Machine-learning estimates, not calculations

We ran estimated HSE06 on the 1NN complex of the V_O defect with one C atom in place of a host La atom in hexagonal La2O3 (remark: shallow levels aren't counted) and found that its distance of the +5/+4 level below the conduction band is 5.14 eV. When beryllium in place of one carbon atom next to an antimony atom occupying a carbon site in diamond is calculated with surrogate HSE06 (remark: shallow levels aren't counted), the ε(+1/0) measured down from the conduction band edge is 2.55 eV. We ran ML-predicted HSE06 on As on the O sublattice and B at a site normally held by Si side by side in α-quartz SiO2 (remark: shallow levels aren't counted) and found that its transition level below conduction band (+3/+2) is 7.08 eV. When the F_O-Sc_Al complex in θ-Al2O3 [C2/m] is calculated with ML-estimated HSE06 (remark: shallow levels aren't counted), the charge transition level (+1/-1) below the conduction band minimum is 0.87 eV. We ran ML-estimated HSE06 on a C_i interstitial beside a Na_Cu substitution in Cu2O [Pn-3m] (remark: shallow levels aren't counted) and found that its E_C − ε(-1/-2) is 0.08 eV. When Ti on Ga's site next to interstitial H in wurtzite GaN [P63mc] is calculated with ML-estimated HSE06 (remark: shallow levels aren't counted), the +2/0 thermodynamic level below the CBM is 1.15 eV. We ran ML-predicted HSE06 on Bi occupying one Si site directly beside the Co interstitial in silicon (remark: shallow levels aren't counted) and found that its ε(+2/+1) measured down from the conduction band edge is 0.43 eV. We ran ML-estimated HSE06 on a single Hf atom replacing W in the first coordination shell of N occupying one S site in 2H-WS2 [P63/mmc] (remark: shallow levels aren't counted) and found that its E_C − ε(-1/-2) is 0.63 eV.